Formula & Symmetry & Functional & Specific surface energy [J/m2] \\
\hline
TaNb4C4(231) surface & I4/m & ML-DFT-r2SCAN & 2.17 \\